Estimated by a model fitted to DFT

[ML-r2SCAN] CdTe (F-43m), Sn_int^+2, zinc-blende: migration barrier = 0.9 eV
[estimated HSE06] ceria (CeO2) (Fm-3m), first-neighbour pair formed by Sc substituting for Ce and Na on the Ce sublattice (remark: shallow levels aren't counted): energy of the 0/-1 transition above the valence band top = 1.03 eV
[estimated HSE06] HfZrO4 (Pc), Br at an O site next to Si at a Hf site, an ordered alloy (remark: shallow levels aren't counted): +4/+3 ionization level above the VBM = 0.54 eV
[ML-estimated r2SCAN] NiSi (Pnma), In on Ni moving with a neighbouring V_Ni, orthorhombic: migration barrier = 2.6 eV
[estimated HSE06] bixbyite In2O3, nearest-neighbour pair of interstitial Cu and Cd substituting for In: binding energy of the pair in charge state 0 = 0.8 eV
[ML-predicted HSE06] Al2O3, mobile interstitial Ge in charge state +2, corundum: migration enthalpy = 2.4 eV
[ML-HSE06] α-SnO (P4/nmm), Ba on Sn's site next to a vacancy of Sn: equilibrium binding energy at the conduction band's bottom = 0.55 eV
[estimated r²SCAN] ZrO2 (P2_1/c), vanadium diffusing interstitially, monoclinic, net charge 0: migration barrier = 2.56 eV
[ML-predicted HSE06] rutile GeO2, substitutional W on the Ge site immediately neighbouring the Y-on-Ge substitution (remark: shallow levels aren't counted): 0/-1 level relative to the VBM = 3.71 eV
[surrogate HSE06] wurtzite BeO, Nb at a site normally held by Be in the first coordination shell of a single Ca atom replacing Be (remark: shallow levels aren't counted): ε(+3/+2) above the valence band maximum = 2.52 eV
[ML-predicted HSE06] SiGe, ordered as zinc blende (the real alloy is random), C atom occupying a Ge site paired with interstitial Si: charge-conserving binding energy for C_Ge(0) + Si_i(+1) → C_Ge–Si_i(+1) = 1.14 eV
[estimated HSE06] rutile TiO2 (P42/mnm), B on Ti's site next to a vacancy of Ti (remark: shallow levels aren't counted): transition level above valence band (-1/-5) = 1.14 eV
[surrogate HSE06] alpha-quartz SiO2 (P3221), Cd_Si-Na_Si pair: binding energy of the neutral pair = 3.27 eV
[ML-predicted HSE06] CuAu-I ordered InGaAs2, Zn on the In site beside a Fe_In substitution, an ordered alloy: binding energy of the pair in charge state -1 = -0.02 eV
[ML-predicted HSE06] 4H-SiC, one Ti atom in place of a host Si atom immediately neighbouring Sb substituting for Si: fixed-charge binding energy (q = 0) = 0.48 eV
[ML-HSE06] diamond (C), complex of a N atom occupying a C site and Si in place of one C atom: binding energy (Fermi level at the conduction band's bottom) = 1.3 eV
[estimated HSE06] BN (P63/mmc), Pt in interstitial configuration [+2], hexagonal: energy barrier for diffusion (excluding formation) = 0.65 eV
[surrogate HSE06] ferroelectric orthorhombic HfO2, complex of a Si_Hf substitution and a copper atom at an interstitial site: neutral-state association energy = 1.62 eV
[estimated HSE06] wurtzite AlN (P63mc), substitutional lithium on the aluminum sublattice paired with an extra, interstitial lithium atom: stabilization energy of the pair in Li_Al(-1) + Li_i(+1) → Li_Al–Li_i(0) = 1.38 eV
[estimated HSE06] diamond cubic Si (Fd-3m), single Cl interstitial and a single Mn interstitial on neighbouring sites: pair binding energy (Cl_i(+1) + Mn_i(+1) → Cl_i–Mn_i(+2)) = 0.53 eV
[estimated HSE06] hexagonal La2O3, As in place of one La atom next to a Cu atom at an interstitial site: binding energy associated with As_La(-4) + Cu_i(+1) → As_La–Cu_i(-3) = 1.74 eV
[ML-predicted r2SCAN] Sc2O3 (Ia-3), Ta atom at an interstitial site, q = +2, bixbyite: kinetic barrier to long-range diffusion = 2.32 eV
[ML-predicted HSE06] cubic BAs (F-43m), complex of a Cl atom occupying an As site and Cu replacing a B atom: binding energy (positive if they attract) (Cl_As(+1) + Cu_B(-2) → Cl_As–Cu_B(-1)) = 2.12 eV
[ML-estimated HSE06] B1 MgO, complex of Ga replacing an O atom and Sc on the Mg site: reaction energy gain for Ga_O(-1) + Sc_Mg(0) → Ga_O–Sc_Mg(-1) = 0.84 eV